Formula; Space group; System; Method; IP [eV]
HgCs4As2(10-11) slab; R-3m, rhombohedral; from the bulk band edges; ML-HSE06 hybrid DFT; 2.23
Sn3CdGeTe4Se(10-10) slab; P3m1, trigonal; from the bulk band edges; ML-r2SCAN meta-GGA; 4.60
MoSc6O12(0001) slab; R-3, rhombohedral; from the bulk band edges; ML-HSE06 hybrid DFT; 7.69
gallia (Ga2O3); R-3c, rhombohedral; (0001)-oriented surface, from the bulk band edges; ML-r2SCAN meta-GGA; 7.06
Ca4RaO5(010) slab; C2/m, monoclinic; from the bulk band edges; ML-r2SCAN meta-GGA; 3.63
AlBiO4(010) slab; Cmmm, orthorhombic; from the bulk band edges; ML-HSE06 hybrid DFT; 9.02
MoVNbBaO8(10-11) slab; P3, trigonal; from the bulk band edges; ML-HSE06 hybrid DFT; 6.26
PbLi3KO4(001) slab; P-1, triclinic; from the bulk band edges; ML-r2SCAN meta-GGA; 4.84
SnGeH16S12O8(010) slab; C2/c, monoclinic; from the bulk band edges; ML-r²SCAN+rVV10; 6.11
ZrTl2Se3(001) slab; P2_1/m, monoclinic; from the bulk band edges; ML-HSE06 hybrid DFT; 4.04
Li6NaCsSi2Te8(132) slab; Imm2, orthorhombic; from the bulk band edges; ML-HSE06 hybrid DFT; 5.29
titanium(II) chloride (TiCl2); P6_3/mmc, hexagonal; (0001)-oriented surface, from the bulk band edges; ML-r²SCAN+rVV10; 4.42